Estimates for ideal, clean interfaces

compound & functional & remark & work of separation [J/m²] \\
\hline
Fm-3m PaAs(100) on F-43m SiC(110) & surrogate r²SCAN+rVV10 & this method failed a lab check: work of separation & 1.98 \\
orthorhombic Sr$_{2}$PdO$_{3}$(001)/cubic Ge(110) junction & surrogate r²SCAN+rVV10 & - & 0.57 \\
Pm-3m Ti3InN(100) on I4/mmm In(101) & surrogate r²SCAN+rVV10 & - & 2.26 \\
orthorhombic LaYO$_{3}$(001)/tetragonal GeO$_{2}$(110) junction & surrogate r²SCAN+rVV10 & - & 2.57 \\
Pnma Sb2S3(101) on Fm-3m NaCl(100) & surrogate r²SCAN+rVV10 & - & 0.2 \\
monoclinic Ni$_{3}$Sn$_{4}$(001)/tetragonal CoPt(100) junction & surrogate r²SCAN+rVV10 & - & 3.36 \\
WC-type ZrTe(10$\bar{1}$1)/monoclinic HfSe$_{3}$(001) junction & surrogate r²SCAN+rVV10 & this method failed a lab check: work of separation & 1.68 \\
cubic ScPt(110)/anti-Ruddlesden–Popper Ca$_{4}$Bi$_{2}$O(001) junction & surrogate r²SCAN+rVV10 & this method failed a lab check: work of separation & 1.33 \\